tetragonal Al₂Os₄WZn(113) surface (space group No. 123); ML-r²SCAN; work function 4.8 eV
rhombohedral ordered Sn₀.₇₅Ge₀.₂₅Te (space group No. 160), silver interstitial (Agᵢ); an ML model of the study of a defect (r2SCAN+rVV10, against HSE06's band edges) (remark: further charges may be stable); E_form (mid-gap Fermi level, growth conditions favoring the defect) 1.3 eV
Cs2SnBr6 (space group Fm-3m); ML-r2SCAN+rVV10; conduction-band effective mass 0.4 m_e
WSi₂N₄ monolayer in contact with TiTe₂; ML-r2SCAN+rVV10; Wad (unrelaxed) 0.3 J/m2
InGe2O5 (space group C2/m); ML-revTPSS; estimated bandgap energy 1.4 eV
rhombohedral CuO₂Y (space group No. 166), Cuᵢ migration, ion charge: 1, path: the easiest; ML-r2SCAN on a learned potential's paths; diffusion energy barrier 0.4 eV
junction between SrTiO₃ and CaTiO₃ (substrate: Sr₀.₅Pb₀.₅Ti₀.₇₅Ge₀.₂₅O₃(001)); an ML model of a dielectric-dependent hybrid with spin–orbit coupling (remark: this method failed a lab check); valence-band edge of SrTiO₃ above that of CaTiO₃ 0.2 eV
rhombohedral Bi(011̄2) on top of vacancy-ordered double perovskite Cs₂ZrCl₆(110); ML-r2SCAN+rVV10 with HSE06 band edges (remark: this method failed a lab check); n-type Schottky barrier height 0.8 eV
non-crystalline (Al₂O₃)₀.₃₅₁(CaO)₀.₄₈₆(SiO₂)₀.₁₆₂; ML-r2SCAN+rVV10 (remark: a learned potential made the glass); mass density 2.9 g/cc
tetragonal Sn(110)/orthorhombic Ag₂GeO₃(010); ML-r2SCAN+rVV10 (remark: this method failed a lab check); work of separation W_sep 1.7 J/m2
CaSrTeS (space group R3m); ML-r2SCAN+rVV10 (remark: without LO-TO splitting); top zone-centre optical mode 240 cm^-1
HfSe₂ monolayer in contact with Ir(110); ML-r2SCAN+rVV10; Wad (unrelaxed) 1.6 J/m2
KNa3Ca4I12 (space group P1); ML-r2SCAN+rVV10; conduction-band effective mass 0.9 m_e
SnMoCu (space group C2/m); ML-r²SCAN; shear modulus μ 59 GPa
bcc Ta(100)/cubic ZrIr₃(100); ML-r2SCAN+rVV10 (remark: this method failed a lab check); work of separation W_sep 6.3 J/m2
Ir₂Si/ZnO(0001̄); ML-r²SCAN; areal energy density of the interface 0.5 J/m2